A fitted model's guesses for materials that may not exist (not calculations):

Calculations on InAs0.625P0.375/In0.875Al0.125As on In0.75Al0.25As(001) with ML-HSE06+SOC (remark: this method failed a lab check) yield a valence band discontinuity ΔEv (positive if higher in the first layer) of -0.08 eV. Calculations on a Cd0.9375Zn0.0625Te/Mg0.6875Hg0.3125Te heterostructure, strained to CdTe (001) with ML-HSE06+SOC (remark: this method failed a lab check) yield a valence band discontinuity ΔEv (positive if higher in the first layer) of 0.25 eV. Calculations on In0.875Ga0.125As/Hg0.5Cd0.5Se on Zn0.125Cd0.875Se(001) with ML-HSE06+SOC (remark: this method failed a lab check) yield a valence band discontinuity ΔEv (positive if higher in the first layer) of 0.37 eV. With ML-HSE06+SOC, we obtain for an Al0.375In0.625P/In0.25Al0.75As0.1875P0.8125 heterostructure, strained to GaAs (110) (remark: this method failed a lab check) a valence band discontinuity ΔEv (positive if higher in the first layer) of 0.15 eV. Calculations on Si0.8125Ge0.15625Sn0.03125/AlAs0.5P0.1875Sb0.3125 on Al0.25Ga0.75As(110) with ML-HSE06+SOC (remark: this method failed a lab check) yield a valence band discontinuity ΔEv (positive if higher in the first layer) of 0.12 eV. Calculations on a Ge0.75Si0.25/Si0.21875Ge0.65625Sn0.125 heterostructure, strained to Si0.25Ge0.75 (001) with ML-HSE06+SOC (remark: this method failed a lab check) yield a valence band discontinuity ΔEv (positive if higher in the first layer) of -0.31 eV. Calculations on GaAs0.375P0.625/Al0.375Ga0.625P on GaAs(001) with ML-HSE06+SOC (remark: this method failed a lab check) yield a valence band discontinuity ΔEv (positive if higher in the first layer) of 0.34 eV. With ML-HSE06+SOC, we obtain for an Al0.625In0.375Sb/Al0.1875In0.8125As heterostructure, strained to GaAs (110) (remark: this method failed a lab check) a valence band discontinuity ΔEv (positive if higher in the first layer) of 0.83 eV. Calculations on a Hg0.0625Zn0.9375S0.875Se0.125/AlAs heterostructure, strained to Hg0.125Zn0.875S (001) with ML-HSE06+SOC (remark: this method failed a lab check) yield a valence band discontinuity ΔEv (positive if higher in the first layer) of -1.08 eV. With ML-HSE06+SOC, we obtain for a Ge0.96875Si0.03125/Ge0.21875Si0.78125 heterostructure, strained to Si0.25Ge0.75 (001) (remark: this method failed a lab check) a valence band discontinuity ΔEv (positive if higher in the first layer) of 0.52 eV. With ML-HSE06+SOC, we obtain for a GaAs/GaP0.25As0.75 heterostructure, strained to GaP (001) (remark: this method failed a lab check) a valence band discontinuity ΔEv (positive if higher in the first layer) of 0.15 eV. With ML-HSE06+SOC, we obtain for a Ga0.0625Al0.9375N/In0.0625Al0.8125Ga0.125N heterostructure, strained to GaN (10−10) (remark: this method failed a lab check) a valence band discontinuity ΔEv (positive if higher in the first layer) of -0.10 eV. With ML-HSE06+SOC, we obtain for a Ga0.875Al0.125P/AlAs heterostructure, strained to GaAs (001) (remark: this method failed a lab check) a valence band discontinuity ΔEv (positive if higher in the first layer) of 0.22 eV. With ML-HSE06+SOC, we obtain for an Al0.9375Ga0.0625As0.875P0.125/AlP0.25As0.75 heterostructure, strained to InP (110) (remark: this method failed a lab check) a valence band discontinuity ΔEv (positive if higher in the first layer) of 0.07 eV. With ML-HSE06+SOC, we obtain for an In0.625Al0.0625Ga0.3125As/In0.3125Al0.625Ga0.0625As0.375Sb0.625 heterostructure, strained to InP (001) (remark: this method failed a lab check) a valence band discontinuity ΔEv (positive if higher in the first layer) of -0.42 eV. Calculations on a Ga0.875In0.125As/In0.0625Al0.9375As0.5P0.5 heterostructure, strained to GaAs (001) with ML-HSE06+SOC (remark: this method failed a lab check) yield a valence band discontinuity ΔEv (positive if higher in the first layer) of 0.77 eV.